Estimates for ideal, clean interfaces

ZrRu(111) (Pm-3m)/SmSF(001) (P4/nmm) interface by estimated r²SCAN+rVV10 (remark: this method failed a lab check: work of separation) => W_sep 2.28 J m⁻²
Cu(100) (Fm-3m)/SrHfO3(010) (Pnma) interface by estimated r²SCAN+rVV10 (remark: this method failed a lab check: work of separation) => W_sep 1.36 J m⁻²
NiGe(210)–TiAl(101) interface by estimated r²SCAN+rVV10 (remark: this method has passed no lab check, and failed one on pairs that react) => W_sep 2.81 J m⁻²
Nb2AlC(0001) (P63/mmc)/LaAlO3(10-14) (R-3c) interface by estimated r²SCAN+rVV10 (remark: this method failed a lab check: work of separation) => W_sep 2.2 J m⁻²
ScPt3(110) (Pm-3m)/InSe(0001) (P63/mmc) interface by estimated r²SCAN+rVV10 (remark: this method failed a lab check: work of separation) => W_sep 1.36 J m⁻²
Pt3Sn(111) on Ta2Si(112) (CuAl2 structure) by estimated r²SCAN+rVV10 (remark: this method has passed no lab check, and failed one on pairs that react) => W_sep 3.87 J m⁻²
TiSe(10-10) (P63/mmc)/CdGeAs2(110) (I-42d) interface by estimated r²SCAN+rVV10 (remark: this method failed a lab check: work of separation) => W_sep 0.85 J m⁻²
TmMg(100) (Pm-3m)/ErMg(111) (Pm-3m) interface by estimated r²SCAN+rVV10 => W_sep 2.27 J m⁻²